Estimates for ideal, clean interfaces

According to ML-estimated r2SCAN+rVV10, LaRu2(110) (Fd-3m) on ZrTe(10-10) (P-6m2) has a work of separation W_sep of 1.88 J/m2.

At the ML-estimated r2SCAN+rVV10 level, Ni(111)/wurtzite-structured ZnO(11−20) (remark: this method failed a lab check: a work of adhesion's change between two substrates) shows a work of separation W_sep of 1.78 J/m2.

At the ML-estimated r2SCAN+rVV10 level, Zr(10-11) (P6_3/mmc) on DyH2(110) (Fm-3m) shows a work of separation W_sep of 2.21 J/m2.

According to ML-estimated r2SCAN+rVV10, HfS2(0001) (P-3m1) on CdAs2(100) (I4_122) has a work of separation W_sep of 0.53 J/m2.

At the ML-estimated r2SCAN+rVV10 level, C2/c Li3TaO4(001) on Pm-3m RbGeI3(100) shows a work of separation W_sep of 0.41 J/m2.

At the ML-estimated r2SCAN+rVV10 level, Ga2O3(0001) (R-3c) on GeTe(111) (Fm-3m) shows a work of separation W_sep of 0.74 J/m2.

At the ML-estimated r2SCAN+rVV10 level, HfW2(111) (Fd-3m) on Hf(0001) (P6_3/mmc) shows a work of separation W_sep of 6.23 J/m2.

At the ML-estimated r2SCAN+rVV10 level, Pnma GdAlO3(100) on P2/c InTaO4(010) shows a work of separation W_sep of 1.82 J/m2.